Learned estimates of DFT results for possibly hypothetical materials

Within ML-r2SCAN meta-GGA, the (0 0 1) face of Al3V6MoAu2 (Pm) is found to have a surface energy γ of 1.72 J m⁻². Within ML-r2SCAN meta-GGA, the (100) surface of CsKAu4P2 (I-4m2) is found to have a surface energy γ of 0.40 J m⁻². cubic ZnS(100) with a HfSi2(010) overlayer was studied in ML-r2SCAN+rVV10 with HSE06 band edges (remark: this method failed a lab check), where its n-type Schottky barrier equals 1.45 eV. an a-BaSrO2 gate dielectric on GaN was studied in ML-r2SCAN with hybrid band edges (remark: a learned potential made the glass; this method failed a lab check), where its conduction band offset (BaSrO2 relative to GaN) equals 0.78 eV.